Rough figures, taken from calculations and perturbed at random

Task: estimate the approximate HSE06 result for a single La atom replacing Al and a vacancy on the O sublattice side by side in α-Al2O3.
Answer: fixed-charge binding energy (q = +1) 1.61 eV

Task: estimate the approximate HSE06 result for a complex of Mg replacing an In atom and Ti substituting for In in bixbyite In2O3.
Answer: binding energy (positive if they attract) (Mg_In(0) + Ti_In(+1) → Mg_In–Ti_In(+1)) -0.38 eV

Q: What does approximate HSE06 give for Ta replacing a Hf atom next to an extra, interstitial H atom in m-HfO2?
A: The binding energy at E_F = the host's own trapped hole's level is -0.24 eV.

Task: estimate the approximate HSE06 result for carbon replacing a silicon atom paired with a potassium interstitial in alpha-quartz SiO2.
Answer: binding energy with pair and constituents neutral 2.5 eV

Task: estimate the approximate HSE06 result for a vacant Ga site directly beside the Zn_Ga substitutional defect in β-Ga2O3 (remark: Zn_Ga–v_Ga(-4) may not be converged; Zn_Ga–v_Ga can rearrange into a lower defect; v_Ga can rearrange into a lower defect).
Answer: binding energy for Zn_Ga(-1) + v_Ga(-3) → Zn_Ga–v_Ga(-4) -1.21 eV

Q: What does approximate HSE06 give for one Si atom in an interstitial position and substitutional Sb on the Si site on neighbouring sites in diamond cubic Si?
A: The binding energy (positive if they attract) (Sb_Si(+1) + Si_i(-1) → Sb_Si–Si_i(0)) is 0.64 eV.

Task: estimate the approximate HSE06 result for sulfur at a nitrogen site beside carbon replacing a gallium atom in wurtzite GaN.
Answer: binding energy with the Fermi level at mid-gap 0.5 eV

Task: estimate the approximate HSE06 result for a nearest-neighbor pair of a Ta_Hf substitution and N in place of one O atom in HfZrO4 in Pc (an ordered alloy) (remark: the host may rearrange around N_O–Ta_Hf(+6); N_O–Ta_Hf(+6) may not be converged; the host may rearrange around N_O(+5); N_O(+5) may not be converged).
Answer: binding energy (positive if they attract) (N_O(+5) + Ta_Hf(+1) → N_O–Ta_Hf(+6)) -0.47 eV